| Crystal | Space group | Functional | Total (electronic + ionic) dielectric constant |
|---|---|---|---|
| Li3MgBe2As3O12 | Pnma | ML-DFT (r2SCAN) | 7.0 |
| Lu4Ga2O9 | P212121 | ML-DFT (r2SCAN) | 13.2 |
| Ca3SiO5 | I4/m | ML-PBEsol+U | 12.9 |
| Rb2Si4O9 | P63/m | ML-DFT (r2SCAN) | 6.8 |
| NaAlSe2 | R-3m | ML-DFT (r2SCAN) | 13.2 |
| ordered HfSe1.5S0.5 | Pmn21 | ML-DFT (r2SCAN) | 30.7 |
| Bi2ThS5 | Pnma | ML-DFT (r2SCAN) | 44.0 |
| KAuIn2S4 | P-3m1 | ML-r2SCAN and r2SCAN+rVV10 | 10.4 |